Machine-learning estimates, not calculations

Formula  Method  Remark  Work of separation [J/m²]
I4/mmm Pt2Si(112) on Immm K2PtS2(001)  ML-r2SCAN+rVV10  this method failed a lab check: work of separation  0.6
Ba₂PCl(011̄2)/YCuS₂(001) junction  ML-r2SCAN+rVV10  -  0.6
HfN(100)/WN(101̄0) junction  ML-r2SCAN+rVV10  -  2.8
R-3c InBO3(10-14) on Pnma TlAgTe(100)  ML-r2SCAN+rVV10  -  0.5
P63/mmc SrCuAs(0001) on P63/mmc MoS2(0001)  ML-r2SCAN+rVV10  -  0.9
LuS(100)/Fe₂B(001) junction  ML-r2SCAN+rVV10  -  3.1
Pb(111)/corundum-structured In₂O₃(011̄2) interface  ML-r2SCAN+rVV10  this method failed a lab check: a work of adhesion's change between two substrates  0.9
P63/mmc Ti(0001) on Pm-3m VIr3(111)  ML-r2SCAN+rVV10  -  5.8